Calculated results with some random noise added

With approximate HSE, we obtain for Sn on Si's site next to interstitial Ni in diamond cubic Si in Fd-3m (remark: Sn_Si–Ni_i(0) is lower with its parts further apart) a (+/0) thermodynamic transition level above the valence band edge of 0.5 eV.